Estimates for ideal, clean interfaces

Compound, Theory, Remark, Work of separation [J/m²]
film of cubic Ni₃Ge(111) on CsCl-type YAg(111), estimated r2SCAN+rVV10, -, 3
HfSiO₄(101) with a Pb(111) overlayer, estimated r2SCAN+rVV10, this method failed a lab check: a work of adhesion's change between two substrates, 0.7
Zn(0001) on Pt-ended PtCoO2(0001) (delafossite structure), estimated r2SCAN+rVV10, "this method has passed no lab check, and failed one on pairs that react", 4
Pm-3m KTaO3(110) on R-3m NaInS2(10-14), estimated r2SCAN+rVV10, -, 0.6
Fm-3m Al(111) on P4/mmm TaRu(101), estimated r2SCAN+rVV10, -, 3.5
P6/mmm TaB2(0001) on Pnma BaCO3(001), estimated r2SCAN+rVV10, this method failed a lab check: work of separation, 0.4
film of orthorhombic Cu₃Ge(100) on rhombohedral LaAlO₃(0001), estimated r2SCAN+rVV10, this method failed a lab check: work of separation, 0.8
P-3m1 Ta2C(0001) on Pnma NiSi(011), estimated r2SCAN+rVV10, -, 4.9
film of cubic TmMg(110) on hexagonal LaSeF(101̄0), estimated r2SCAN+rVV10, this method failed a lab check: work of separation, 1.6
film of orthorhombic InS(100) on half-Heusler NdPdBi(110), estimated r2SCAN+rVV10, -, 0.9
film of tetragonal Co₂B(110) on tetragonal Mo₂N(001), estimated r2SCAN+rVV10, -, 3.9
film of orthorhombic ScGe(010) on tetragonal Ba₂PbO₄(112), estimated r2SCAN+rVV10, this method failed a lab check: work of separation, 2.8